Q: What does ML-r²SCAN give for amorphous As86Ta14 oxynitride with 26% N (remark: a learned potential made the glass)?
A: The ΔE_form is -1.58 eV per atom.